Machine-learning estimates, not calculations

formula & system & method & remark & result \\
\hline
SnO & mobile interstitial Fe, q = +2, tetragonal & ML-HSE06 & - & diffusion barrier 0.63 eV \\
crystalline InGaZnO4, with Ga and Zn ordered in rows & Si on In's site next to Ti on In's site & surrogate HSE06 & - & charge-conserving binding energy for Si_In(+1) + Ti_In(+1) → Si_In–Ti_In(+2) -0.11 eV \\
periclase (MgO) & substitutional calcium on the magnesium sublattice beside boron substituting for magnesium & surrogate HSE06 & shallow levels aren't counted & ε(0/-1) referenced to the valence band edge 6.06 eV \\
4H-SiC & N occupying one Si site immediately neighbouring O substituting for C & estimated HSE06 & - & E_B (neutral) 3.01 eV \\